* Si0.59375Ge0.40625/In0.3125Ga0.6875P0.9375Sb0.0625 on Ge(110): ML-HSE06 with spin–orbit coupling (remark: this method failed a lab check) conduction band step from Si0.59375Ge0.40625 to In0.3125Ga0.6875P0.9375Sb0.0625 0.39 eV
* CuAsSe (P4_2/m): ML-r²SCAN ωp 1.42 eV
* In0.1875Al0.8125N/In0.375Al0.625N on AlN(0001): ML-HSE06 with spin–orbit coupling (remark: this method failed a lab check) conduction band step from In0.1875Al0.8125N to In0.375Al0.625N -0.71 eV
* TaMoN(001)/PdSe(001): ML-r²SCAN+rVV10 with HSE06 band edges (remark: this method failed a lab check) n-type SBH 0.22 eV
* molybdenum (Im-3m), dilute Mg solute: ML-r²SCAN solution energy relative to the elemental solute 0.80 eV
* Sr14Zn3Cu6Ge6O32 (P1): ML-r²SCAN orientation-averaged linear expansion coefficient α(300 K) 10.1 ×10⁻⁶ K⁻¹
* amorphous Ir86Ti14 oxide: ML-r²SCAN (remark: a learned potential made the glass) form. energy -1.79 eV atom⁻¹
* AgSbO3/Ba0.5Pb0.5ZrO3 interface (substrate: LaInO3(001)): an ML model of a dielectric-dependent hybrid with spin–orbit coupling (remark: this method failed a lab check) valence band step from Ba0.5Pb0.5ZrO3 to AgSbO3 -0.01 eV
* Mg2Ge3O8 (C2/m), substitutional aluminum impurity at the germanium site: ML-r²SCAN with HSE06 band edges (remark: further charges may be stable) transition level ε(−1/0) measured from the VBM 1.61 eV
* hafnium lead carbide MAX phase: ML-r²SCAN intrinsic resistivity at 300 K 15.6 μΩ cm
* LiBiZrO4 (P4_122), neutral vacancy on the oxygen sublattice, O-rich regime: ML-r²SCAN+U formation energy E_f 4.27 eV
* CaAgSF (Pcca), silver vacancy hopping, ion charge: 1, path: the easiest: ML-r²SCAN+rVV10 on a learned potential's paths activation barrier for hopping 0.14 eV
* NpCl4F (I4/m): ML-r²SCAN+rVV10 CBM effective mass 14.0 m_0
* BaPdP3 (I4mm), P and Pd on each other's sites, charge: 0: ML-r²SCAN swap energy ΔE_swap for two nearby atoms 1.40 eV
* NiIrSi (P21/m): ML-r²SCAN, from the Fermi surface direction-averaged plasma frequency 4.63 eV
* CaGeN2(110)/MgSb2O6(001) interface: ML-r²SCAN+rVV10 (remark: this method failed a lab check) work of separation 2.64 J/m^2
* NiSi2 on β-Ga2O3(100): ML-r²SCAN with HSE06 band edges (remark: this method failed a lab check) n-type SBH 0.45 eV
* La8Nd7ScCu14Te14O17 (R3m): ML-HSE (remark: 4f levels left out) predicted energy gap 1.84 eV
* largely disordered Ta3Ca on a HfO2 substrate: ML-r²SCAN (remark: a learned potential made the glass) work of separation with slabs frozen at the interface geometry 3.81 J/m^2
* AcMoO4F (C2/m): ML-HSE high-frequency dielectric constant ε∞ 2.75
* NbO(PO4) (P21/c), (011) surface: ML-r²SCAN ionization potential (IP) 8.45 eV
* Cu host with Au solute at T = 900 K: ML-r²SCAN grain-boundary segregation free energy ΔG_seg -0.32 eV
* titanium dinitride (P4_32_12): ML-HSE predicted energy gap 1.20 eV
* LuMgMnSnS6 (Pc): ML-HSE high-frequency dielectric constant ε∞ 7.38